Estimates for ideal, clean interfaces

When P63/mmc Be(0001) on Pm-3m LaCd(111) is calculated with estimated r2SCAN+rVV10, the ideal work of separation is 2.32 J m⁻².
When tin (110) [I4_1/amd] deposited on tantalum hemicarbide (01-11) [P-3m1] is calculated with estimated r2SCAN+rVV10, the ideal work of separation is 2.28 J m⁻².
When VIr3 (110) [Pm-3m] deposited on HfIr3 (100) [Pm-3m] is calculated with estimated r2SCAN+rVV10, the ideal work of separation is 6.19 J m⁻².
When YZn (100) [Pm-3m] deposited on silver copper sulfide (010) [Cmcm] is calculated with estimated r2SCAN+rVV10 (remark: this method failed a lab check: work of separation), the ideal work of separation is 3.1 J m⁻².